crystal  space group  functional  electron band mass [m₀]
KCdP  P4/nmm  ML-r2SCAN+rVV10  0.17
ErRbS2  R-3m  ML-r²SCAN  0.5